1. Sr6AlGe10Pt9 (space group R-3m, no. 166): ML-r²SCAN universal anisotropy index 0.50
2. Ti2Li17 (space group R-3m, no. 166): ML-r²SCAN universal anisotropy index 1.79